# Machine-learning estimates for real and hypothetical materials (not simulated directly)

Task: estimate the ML-r²SCAN result for TiLa4Sb4(110) in I4/m.
Answer: DFT-r2SCAN adsorption energy of atomic fluorine -2.8 eV

Q: What does ML-r²SCAN give for SrYCuTe2O in Cmcm?
A: The static dielectric constant κ is 17.

Q: What does an ML model of an optimally tuned hybrid with spin-orbit coupling give for MgCoRe2W2O12 in P21/c?
A: The predicted band gap is 1.3 eV.

Task: estimate the ML-HSE06 result for Pb4Zr3TiO12 in Cm.
Answer: predicted band gap 4.0 eV

Q: What does ML-DD-RSH-CAM give for Cl on O's site in Ba3V2O8 in R-3m (remark: further charges may be stable)?
A: The transition level ε(+1/0) measured from the VBM is 3.5 eV.

Q: What does ML-r²SCAN give for LaPd2In2 in I4/mmm?
A: The G-modulus is 16 GPa.

Q: What does ML-r2SCAN+U give for Pm3V8Ni8Bi4BO40 in P-4?
A: The CBM effective mass is 7 m_0.

Q: What does ML-r2SCAN+rVV10 give for a-Ge–Sb–Te–Se (44 at.% Ge, 9 at.% Sb, 13 at.% Te and 34 at.% Se) (remark: a learned potential made the glass)?
A: The energy of formation is 0.0 eV atom⁻¹.

Q: What does an ML model of a dielectric-dependent hybrid + spin-orbit coupling give for the interface of K0.5Ag0.5NbO3 with SrTiO3, strained to KTaO3 (001) (remark: this method failed a lab check)?
A: The valence band discontinuity ΔEv (positive if higher in K0.5Ag0.5NbO3) is 0.1 eV.

Task: estimate the ML-r²SCAN result for MgAl2GeAs4(011) in Pmn2_1.
Answer: valence band maximum below the vacuum level 5.4 eV

Task: estimate the ML-r2SCAN+rVV10 with HSE06 band edges result for Ba on Cs's site in CsGdS2 in R-3m (in the growth that favours it most) (remark: further charges may be stable).
Answer: defect formation enthalpy with the Fermi energy at midgap -0.6 eV

Q: What does ML-r2SCAN with HSE06 band edges give for the point defect Co_Hg in CsHgAlSe3 in P2_1/c (remark: further charges may be stable)?
A: The transition level ε(0/−1) measured from the VBM is 2.2 eV.